Estimates for ideal, clean interfaces

## C2/m CuAl(001) on Pnnm NiSb2(010)
ML-r²SCAN+rVV10 results
work of separation: 1.7 J/m^2

## IrSi(010)/CsF(110) interface
ML-r²SCAN+rVV10 results
remark: this method failed a lab check: work of separation
work of separation: 1 J/m^2

## AlInN2(100) [wurtzite (11-20)]/GdScO3(001) interface
ML-r²SCAN+rVV10 results
work of separation: 2.7 J/m^2

## MgPd(100)/Nb4N5(100) interface
ML-r²SCAN+rVV10 results
work of separation: 2.3 J/m^2

## YZn(111)/GdAlO3(110) interface
ML-r²SCAN+rVV10 results
remark: this method failed a lab check: work of separation
work of separation: 2 J/m^2

## Pd2Si(10-10)/BaHI(001) interface
ML-r²SCAN+rVV10 results
remark: this method failed a lab check: work of separation
work of separation: 0.6 J/m^2

## F-43m AlSb(100) on P4/nmm BiOI(001)
ML-r²SCAN+rVV10 results
work of separation: 0.3 J/m^2

## FeNi(101)/ZrGe2(021) interface
ML-r²SCAN+rVV10 results
work of separation: 2.8 J/m^2

## Pt(111)/FeSe2(001) interface
ML-r²SCAN+rVV10 results
remark: this method failed a lab check: work of separation
work of separation: 2.7 J/m^2

## Hf3AlN(001)/CaPdF6(01-12) interface
ML-r²SCAN+rVV10 results
remark: this method failed a lab check: work of separation
work of separation: 6.8 J/m^2

## Im-3m Fe(100) on Pa-3 PtAs2(100)
ML-r²SCAN+rVV10 results
remark: this method failed a lab check: work of separation
work of separation: 2.6 J/m^2

## Nb2Se(001)/TiSi2(001) (Cmcm) interface
ML-r²SCAN+rVV10 results
work of separation: 2 J/m^2

## P-6m2 MoC(11-20) on Pnma HfSi(210)
ML-r²SCAN+rVV10 results
work of separation: 3.7 J/m^2

## HfSiS(001)/NdTe(100) interface
ML-r²SCAN+rVV10 results
work of separation: 0.7 J/m^2

## Ti3AlC(100)/ThCl4(001) interface
ML-r²SCAN+rVV10 results
remark: this method failed a lab check: work of separation
work of separation: 1 J/m^2

## ZrIr3(110)/Hf2Te(001) interface
ML-r²SCAN+rVV10 results
work of separation: 3.3 J/m^2

## Ni(100)/AlN(11-20) interface
ML-r²SCAN+rVV10 results
remark: this method failed a lab check: work of separation
work of separation: 2.3 J/m^2

## Ccce AuSn4(010) on C2 Ni5Ge3(100)
ML-r²SCAN+rVV10 results
work of separation: 2.5 J/m^2

## PbS(110)/NaBr(110) interface
ML-r²SCAN+rVV10 results
work of separation: 0.7 J/m^2

## TiAl-terminated Ti3AlN(001) covered by Li(110)
ML-r²SCAN+rVV10 results
remark: this method has passed no lab check, and failed one on pairs that react
work of separation: 1.7 J/m^2

## cubic ZnS(100)/CuBSe2(101) interface
ML-r²SCAN+rVV10 results
work of separation: 1.1 J/m^2

## BaSO4(100) covered by Cu(001)
ML-r²SCAN+rVV10 results
remark: this method failed a lab check: a work of adhesion's change between two substrates
work of separation: 0.6 J/m^2

## MoO3(100)/ZnGeN2(010) interface
ML-r²SCAN+rVV10 results
work of separation: 0.9 J/m^2

## TaN(10-10) (P-6m2)/ErSb(100) interface
ML-r²SCAN+rVV10 results
work of separation: 1.1 J/m^2

## Pm-3m BaMoO3(110) on I4/mcm TlInSe2(211)
ML-r²SCAN+rVV10 results
remark: this method failed a lab check: work of separation
work of separation: 0.8 J/m^2

## ZrB2(10-11)/Th2N2Te(101) interface
ML-r²SCAN+rVV10 results
remark: this method failed a lab check: work of separation
work of separation: 1.1 J/m^2

## Pt3Si(10-1)/Bi3Se4(0001) interface
ML-r²SCAN+rVV10 results
work of separation: 1 J/m^2

## I4/mcm Ta5Si3(101) on C2/m TaSb2(001)
ML-r²SCAN+rVV10 results
work of separation: 4.1 J/m^2

## P6/mmm TaB2(0001) on I41/amd YSi2(001)
ML-r²SCAN+rVV10 results
work of separation: 4.4 J/m^2

## P6/mmm YSi2(10-11) on Cmcm LaRh(010)
ML-r²SCAN+rVV10 results
work of separation: 1.7 J/m^2

## P213 PdGa(111) on Fm-3m SrF2(111)
ML-r²SCAN+rVV10 results
remark: this method failed a lab check: work of separation
work of separation: 0.6 J/m^2

## TaB(010)/BeO(11-20) interface
ML-r²SCAN+rVV10 results
remark: this method failed a lab check: work of separation
work of separation: 2.5 J/m^2